GeO₇Sb₂ in P2₁2₁2 by ML-r2SCAN → static permittivity 11.1
RaSr2Te3 in P-3m1 by ML-r²SCAN+rVV10 → shear modulus 20.7 GPa